Surrogate-model predictions

Q: What does estimated r²SCAN+rVV10 give for I4/mmm MoSi2(001) on F-43m CdSe(110) (remark: this method failed a lab check: work of separation)?
A: The separation work is 0.9 J/m².

Q: What does estimated r²SCAN+rVV10 give for a film of eulytite-type Bi4Ge3O12 (110) on cubic Lu2O3 (110)?
A: The separation work is 2.1 J/m².

Q: What does estimated r²SCAN+rVV10 give for a film of rhombohedral InSe (0001) on cubic CdS (110)?
A: The separation work is 0.2 J/m².

Task: estimate the estimated r²SCAN+rVV10 result for a film of tetragonal K2PdCl4 (001) on hexagonal CdS (11-20).
Answer: separation work 0.3 J/m²

Task: estimate the estimated r²SCAN+rVV10 result for Fm-3m ScS(100) on I-4 Cu2ZnGeTe4(001) (remark: this method failed a lab check: work of separation).
Answer: separation work 1.1 J/m²

Task: estimate the estimated r²SCAN+rVV10 result for Pm-3m RuAl(110) on Fd-3m LiGa(111).
Answer: separation work 2.5 J/m²

Q: What does estimated r²SCAN+rVV10 give for P-6m2 LiPd(10-11) on Fd-3m Si(110) (remark: this method failed a lab check: work of separation)?
A: The separation work is 2.7 J/m².

Q: What does estimated r²SCAN+rVV10 give for Rh (001) in contact with HfC (110) (rock salt structure) (remark: this method has passed no lab check, and failed one on pairs that react)?
A: The ideal work of separation (W_sep) is 5.4 J/m².

Q: What does estimated r²SCAN+rVV10 give for a film of orthorhombic AlGaN2 (100) [wurtzite (11-20)] on rhombohedral ZnPtF6 (01-12)?
A: The separation work is 1.7 J/m².

Q: What does estimated r²SCAN+rVV10 give for a film of cubic Co2MnSi (110) on orthorhombic SrNbO3 (010)?
A: The separation work is 2.4 J/m².

Task: estimate the estimated r²SCAN+rVV10 result for Cmcm SrSn(010) on I41/amd MoB(001).
Answer: separation work 1.5 J/m²

Q: What does estimated r²SCAN+rVV10 give for Ce (111) in contact with WC-ended W2C (110) (ζ-Fe2N structure) (remark: this method has passed no lab check, and failed one on pairs that react)?
A: The ideal work of separation (W_sep) is 4.3 J/m².

Q: What does estimated r²SCAN+rVV10 give for a film of tetragonal BaS3 (101) on trigonal Pr2O2Se (0001)?
A: The separation work is 0.8 J/m².

Q: What does estimated r²SCAN+rVV10 give for Fm-3m VN(100) on Pm-3m FeRh(100)?
A: The separation work is 4.9 J/m².

Task: estimate the estimated r²SCAN+rVV10 result for a film of tetragonal Ti5Si4 (100) on tetragonal Sn (110).
Answer: separation work 2.3 J/m²

Q: What does estimated r²SCAN+rVV10 give for Pm-3m ScAl3(100) on Pmmn Cu3Al(021)?
A: The separation work is 2.7 J/m².